Predictions of a model fitted to DFT for real and hypothetical materials (not calculations)

Formula & Space group & Method & Interband ε2 (1 eV) \\
\hline
Ni6Ag5As & Immm & ML-r2SCAN & 39 \\
Mn3Zn11 & Cmmm & ML-r2SCAN & 42 \\
Ta3Nb4 & R-3m & ML-r2SCAN & 9 \\
MgNi2Co & I-4m2 & ML-r2SCAN & 35 \\
PrMnPd & P4/nmm & ML-r2SCAN & 34 \\
Ba6Y4Hf6Ta4Zn15 & Cm & ML-r2SCAN & 34 \\
WZn3 & Pmmn & ML-r2SCAN & 22 \\
Ca2RhAg & P4/mmm & ML-r2SCAN & 48 \\
Zn2GaNi4 & R-3m & ML-r2SCAN & 29 \\
Se2AuZn & P4/mmm & ML-r2SCAN & 7 \\
LaAu2GaSn & P4/nmm & ML-r2SCAN & 22 \\
TiGe2Nb & P4/mmm & ML-r2SCAN & 27 \\